Surrogate-model predictions for known or invented materials:

| formula | symmetry | case | theory | remark | ionization energy [eV] |
|---|---|---|---|---|---|
| CaZnTi2O6 | C2/c | (010)-oriented surface, from the bulk band edges | ML-HSE06 | - | 7.75 |
| Mg2Fe2O5 | Cmcm | (010)-oriented surface, from the bulk band edges | ML-r²SCAN+U | - | 6.40 |
| Lu2Be2SiO7 | P-421m | (103) surface, from the bulk band edges | ML-r²SCAN | - | 7.03 |
| SrHfO3 | R-3 | (10-17)-oriented surface, from the bulk band edges | ML-HSE06 | - | 6.59 |
| In5As4P | R3m | (0001) surface, from the bulk band edges | ML-HSE06 | - | 5.02 |
| MgHfN2 | I41/amd | (001) surface, from the bulk band edges | ML-HSE06 | - | 4.77 |
| Ca2As2O7 | C2/m | (11-2) surface, from the bulk band edges | ML-r²SCAN | - | 7.34 |
| BaVSe4 | Pna21 | (010)-oriented surface, from the bulk band edges | ML-r²SCAN+rVV10 | - | 5.02 |
| K2Pb4O7 | P-1 | (010)-oriented surface, from the bulk band edges | ML-HSE06 | - | 4.94 |
| Mg2PbSe4 | Pnma | (100)-oriented surface, from the bulk band edges | ML-HSE06 | - | 6.70 |
| RaBaWO5 | C2/m | (10-1)-oriented surface, from the bulk band edges | ML-r²SCAN | - | 5.36 |
| SrGeTe3 | C2/m | (001) surface, from the bulk band edges | ML-r²SCAN+rVV10 | - | 5.15 |
| Mg5Al6WO17 | C2 | (100)-oriented surface, from the bulk band edges | ML-HSE06 | - | 7.31 |
| TeSi2O6 | C2/c | (100) surface, from the bulk band edges | ML-HSE06 | - | 6.98 |
| K3Si4Bi7Te7Au8 | P63/m | (10-10)-oriented surface, from the bulk band edges | ML-r²SCAN+rVV10 | - | 4.39 |
| Zr2Pd2GaBi | I-42d | (101)-oriented surface, from the bulk band edges | ML-HSE06 | - | 4.21 |
| Cu2BeSiSe4 | Pc | (10-1)-oriented surface, from the bulk band edges | ML-r²SCAN | - | 5.14 |
| AlGaO3 | Pnma | (100)-oriented surface, from the bulk band edges | ML-HSE06 | - | 8.60 |
| Pr2O2S | Ia-3d | (110)-oriented surface, from the bulk band edges | ML-HSE06 | 4f levels left out | 5.00 |
| K2S3O6 | Pnma | (121)-oriented surface, from the bulk band edges | ML-HSE06 | - | 6.96 |
| Cs3NaPb4 | Cmcm | (001) surface, from the bulk band edges | ML-r²SCAN | - | 2.42 |
| TmIn2O4Br | P4/mmm | (001)-oriented surface, from the bulk band edges | ML-HSE06 | 4f levels left out | 7.93 |
| SrCdSe2 | R-3m | (10-17) surface, from the bulk band edges | ML-HSE06 | - | 5.37 |
| Os8Se4S9O3 | P2/c | (10-1)-oriented surface, from the bulk band edges | ML-HSE06 | - | 5.52 |
| CsLaTa2O7 | Pmc21 | (010) surface, from the bulk band edges | ML-HSE06 | - | 5.15 |
| SmCoB5O10 | P21/c | (110)-oriented surface, from the bulk band edges | ML-r²SCAN | 4f levels left out | 6.39 |
| ScB2Br9 | P-3m1 | (0001) surface, from the bulk band edges | ML-r²SCAN | - | 7.29 |
| AlAgSb2O6 | P4/mnc | (110)-oriented surface, from the bulk band edges | ML-r²SCAN | - | 5.80 |
| Cu2HgBeO5 | P21/m | (10-1)-oriented surface, from the bulk band edges | ML-HSE06 | - | 7.29 |
| EuB2S4 | P21/c | (100)-oriented surface, from the bulk band edges | ML-HSE06 | - | 5.08 |
| MoO(P2O7) | C2/c | (110)-oriented surface, from the bulk band edges | ML-r²SCAN | - | 9.52 |
| KAsClF3 | P-1 | (100) surface, from the bulk band edges | ML-r²SCAN | - | 6.80 |